Surrogate-model predictions

{"formula": "P63/mmc Zr(10-10) on F-43m AlSb(100)", "xc": "ML-r2SCAN+rVV10", "remark": "this method failed a lab check: work of separation", "separation work [J/m²]": 2.9}
{"formula": "Fm-3m TaC(100) on Pm-3m HfRu(110)", "xc": "ML-r2SCAN+rVV10", "separation work [J/m²]": 3.4}
{"formula": "hexagonal Re (10-10) on top of orthorhombic Sr2Ge (001)", "xc": "ML-r2SCAN+rVV10", "remark": "this method failed a lab check: work of separation", "separation work [J/m²]": 2.3}
{"formula": "tetragonal TaP (001) on top of bcc W (110)", "xc": "ML-r2SCAN+rVV10", "separation work [J/m²]": 5.8}
{"formula": "L12 ScRh3 (111) on top of 1T-PtTe2 (0001)", "xc": "ML-r2SCAN+rVV10", "separation work [J/m²]": 2}
{"formula": "tetragonal La2Pd2O5 (110) on top of tetragonal SnO2 (101)", "xc": "ML-r2SCAN+rVV10", "separation work [J/m²]": 1.9}
{"formula": "tetragonal MnIr (112) on top of tetragonal TiGa3 (112)", "xc": "ML-r2SCAN+rVV10", "separation work [J/m²]": 3.6}
{"formula": "trigonal CaMg2Sb2 (0001) on top of cubic K2Pt (111)", "xc": "ML-r2SCAN+rVV10", "separation work [J/m²]": 0.6}
{"formula": "tetragonal TiH2 (101) on top of hexagonal ZnO (10-10)", "xc": "ML-r2SCAN+rVV10", "remark": "this method failed a lab check: work of separation", "separation work [J/m²]": 2.2}
{"formula": "cubic YZn (110) on top of cubic YbHg (110)", "xc": "ML-r2SCAN+rVV10", "separation work [J/m²]": 2.3}
{"formula": "orthorhombic AgCuS (010) on top of tetragonal Si3Ge (110) [diamond structure (100)]", "xc": "ML-r2SCAN+rVV10", "separation work [J/m²]": 1.8}
{"formula": "rock-salt NdN (100) on top of orthorhombic GeAsSe (001)", "xc": "ML-r2SCAN+rVV10", "separation work [J/m²]": 0.7}
{"formula": "orthorhombic GdAlO3 (001) on top of cubic CsF (110)", "xc": "ML-r2SCAN+rVV10", "separation work [J/m²]": 0.6}
{"formula": "ε-Cu15Si4 (110) on top of cubic Ca (110)", "xc": "ML-r2SCAN+rVV10", "separation work [J/m²]": 2.3}
{"formula": "rock-salt ThP (100) on top of rock-salt TbAs (100)", "xc": "ML-r2SCAN+rVV10", "separation work [J/m²]": 1.8}
{"formula": "P42/mnm SnO2(110) on I41/a ZrGeO4(112)", "xc": "ML-r2SCAN+rVV10", "separation work [J/m²]": 1.3}